Output of a DFT surrogate for real and hypothetical materials.

Ta3Zn6Te2Pt2 in P-62m / ML-r2SCAN, quasi-harmonic to first order / r²SCAN orientation-averaged coefficient of linear thermal expansion at room temperature 12.2 ppm/°C
Ge₆Pd₅ in Cmmm / ML-r2SCAN / average linear thermal expansivity at room temperature 13.5 ppm/°C